Estimated by a model fitted to DFT

compound & method & work per unit area to separate the interface into two free surfaces [J/m²] \\
\hline
Fd-3m LiGa(100) on P63/mmc Hf(10-10) & ML-r2SCAN+rVV10 & 2.53 \\